Estimated by a model fitted to DFT

{"compound": "Ti2InN(10-10) on Cu2CdSnTe4(101)", "method": "ML-estimated r²SCAN+rVV10", "remark": "this method failed a lab check: work of separation", "interfacial work of separation [J/m2]": 1.28}